Estimates, from a fitted model

For each compound: ML-estimated Debye temperature θ_D [K]; ML-estimated formation enthalpy [eV per atom]; ML-estimated temperature of fusion [K]; ML-estimated Young's modulus E [GPa]; ML-estimated room-temperature thermal conductivity [W/(m K)]
Sn2Pt17 | 220 -0.16 1767 166 28.5
ScRuTi | 346 -0.51 1742 129 24.3
Tb2Pt2GaBi | 215 -1.02 1725 121 10.4
HoPd2Ge | 234 -0.95 1596 92 8.9
Eu2B4Br5 | 205 -1.36 1023 44.6 2.20
Nd0.79Y0.21 (space group R-3m) | 168 -0.06 1252 45.0 9.7
AlB2W5 | 420 -0.24 2555 404 22.9
Ba2Zr3B | 175 -0.22 1324 41.4 5.0
LiFe2Sn | 327 -0.10 1183 114 8.9
Mn0.9Pt0.1Te2 | 203 -0.40 1144 57 1.59
Zn5Ga0.87Al0.13InSe8 (space group F-43m) | 244 -0.81 1443 64 2.85
Rh1.08Ge0.8In0.2 | 325 -0.53 1518 183 14.1
FeCoSiNi | 440 -0.37 1403 198 30.1
LaOs4Si12 | 495 -0.43 1939 268 9.0
iron monoantimonide | 315 -0.08 1295 144 5.6
CeCuZn3 | 253 -0.31 1053 87 21.1
EuHg2As2 | 171 -0.53 1011 62 1.72
NiIr4 | 380 0.03 2119 439 64
Ba2SrAs2 | 181 -1.24 1545 40.7 1.29
Cu3CdO | 243 -0.35 1138 97 22.2
PrCo2B2Cl | 425 -0.80 1624 174 8.6
K0.95Rb0.05MnAs (space group P4/nmm) | 243 -0.58 1238 45.8 4.14
RbAgGeTe3 | 135 -0.43 783 22.9 0.385
Al7Rh3 | 499 -0.78 1651 216 22.9